Estimates, from a fitted model

Table. ML-estimated elastic stiffness c_12 [GPa].
K3Nb2Br3Cl6O11: 12.2
Mg0.97Mn0.03O2H2: 43.5
ruthenium gold manganese silicide (Ru$_{1.9}$Au$_{0.1}$MnSi): 165
YSn intermetallic: 34.2
Sm1.96Lu0.04O3 [Im-3m]: 103
F$_{2}$: 3.57
cadmium zinc oxide (Cd$_{0.85}$Zn$_{0.15}$O): 110
TaZrV: 99
ordered Al$_{0.5}$In$_{1.5}$O$_{3}$: 123
barium calcium zirconium oxide (Ba$_{0.86}$Ca$_{0.14}$ZrO$_{3}$) [Pm-3m]: 89
Ta8Nb2Sn2O27: 149
ordered RbMg$_{0.5}$Zn$_{0.5}$F$_{3}$: 47.4
SmAlPt3: 119
Mo3P7: 100
Nb4.5315Ta0.2385Te4: 63
Ta4.82Ti3.18O0.02: 118
Ti$_{0.09}$V$_{0.91}$ intermetallic: 121
barium thallium fluoride (BaTlF$_{3}$): 27.1
Au$_{1.9}$Cu$_{0.1}$Pb$_{0.951}$ intermetallic [Fd-3m]: 83
SiOs$_{3}$: 237
Ta3RhAu: 167
CsZnF3: 34.0
CeIn [Pm-3m]: 32.8
TiYV intermetallic: 53
Ti0.7V0.3: 100
SeF$_{6}$: 3.35
Sm$_{2}$Tl$_{2}$Cd$_{3}$ intermetallic: 41.1